Machine-learning estimates, not calculations

With ML-predicted HSE06, we obtain for a V_N vacancy next to an extra, interstitial Na atom in wurtzite AlN a E_B (neutral) of 2.86 eV.

With surrogate HSE06, we obtain for the nearest-neighbour configuration of one F atom in an interstitial position and Re occupying one In site in bixbyite In2O3 (remark: shallow levels aren't counted) a ε(+2/+1) above the valence band maximum of 2.13 eV.

Calculations on the interstitial He atom with charge +2 in MgO (rock-salt) with estimated r2SCAN yield a rate-limiting migration barrier of 1.09 eV.

Calculations on Y substituting for Zr in the first coordination shell of a single P atom replacing O in HfZrO4 [Pc] (an ordered alloy) with ML-HSE06 (remark: shallow levels aren't counted) yield a transition level above valence band (0/-2) of 2.88 eV.

With ML-estimated HSE06, we obtain for the Mo_Ga-Fe_i complex in β-Ga2O3 (remark: shallow levels aren't counted) an energy of the +2/+1 transition above the valence band top of 2.54 eV.

Calculations on diffusing Cr interstitials in charge state +3 in rhombohedral LaAlO3 with ML-predicted r2SCAN yield a migration barrier of 2.29 eV.

With estimated HSE06, we obtain for a complex of interstitial F and an extra, interstitial N atom in monoclinic HfO2 a binding energy in the neutral charge state of 2.26 eV.

Calculations on the Cl_O-Cl_O pair in cuprite Cu2O with surrogate HSE06 yield a binding energy of the pair in charge state 0 of 0.42 eV.

Calculations on S on As's site next to interstitial K in cubic GaAs with ML-predicted HSE06 (remark: shallow levels aren't counted) yield a transition level above valence band (+2/0) of 1.14 eV.

With estimated HSE06, we obtain for Zn on Si's site next to interstitial Na in α-quartz SiO2 (remark: shallow levels aren't counted) a location of ε(+1/0) above the valence band edge of 0.77 eV.

Calculations on interstitial S atoms in the +2 charge state in wurtzite GaN with estimated r2SCAN yield an activation energy for migration of 1.31 eV.

With ML-predicted r2SCAN, we obtain for Nb substituting Ga and migrating via a Ga vacancy [-1] in GaSb [F-43m] (zinc-blende) a migration energy of 1.93 eV.